Predictions of a model fitted to DFT for possibly hypothetical materials

| Compound | Method | Remark | Effective work function [eV] |
|---|---|---|---|
| largely disordered Ti<sub>3</sub>Sr/a-HfO<sub>2</sub> | ML-DFT-r2SCAN | a learned potential made the glass; this method failed a lab check | 3.3 |